# Output of a DFT surrogate for known or invented materials (not calculations)

| crystal | space group | case | theory | remark | result |
|---|---|---|---|---|---|
| cubic NbCu₃Se₄ | No. 215 | zirconium atom occupying a niobium lattice site, in the growth that favours it most | ML-r²SCAN+rVV10 with HSE06 band edges | further charges may be stable | defect formation enthalpy with the Fermi energy at midgap 0.30 eV |
| Fe3NbGa | R-3m | (10-11) surface | ML-DFT (r2SCAN) | - | surface energy γ 2.25 J/m² |
| hexagonal CaO | No. 194 | hydrogen at an interstitial site | an ML model of the study of a defect (r²SCAN, against HSE06's band edges) | further charges may be stable | defect formation energy (DFE) with EF at the center of the band gap, under defect-favoring growth conditions 1.51 eV |
| rhombohedral WPuO₆ | No. 148 | neutral tungsten-site vacancy, W-rich | ML-DFT (r2SCAN) | - | formation energy 13.27 eV |
| Ca4GeBr4 | C2/m | - | ML-hybrid DFT (HSE06) | - | predicted bandgap energy 1.18 eV |
| Tl3ZnCl5 | I4/mcm | - | ML-r²SCAN+rVV10 | - | G 10.3 GPa |
| glassy 29.9Al₂O₃-57.1SiO₂-13SrO (mol%) | - | - | ML-r²SCAN+rVV10 | a learned potential made the glass | density (d) 2.81 g/cm³ |
| amorphous Nb60Hf27As6Pb7 oxide | - | - | ML-r²SCAN with HSE06's shift | a learned potential made the glass; this method failed a lab check | predicted Tauc band gap 4.20 eV |